Estimated by a model fitted to DFT

1. Fm-3m TaC(100) on Fm-3m Pd(111): estimated r2SCAN+rVV10 work of separation W$_{sep}$ 3.3 J m⁻²
2. orthorhombic HfGe$_2$(021)/cubic SrTiO$_3$(110): estimated r2SCAN+rVV10 (remark: this method failed a lab check: work of separation) work of separation W$_{sep}$ 1.2 J m⁻²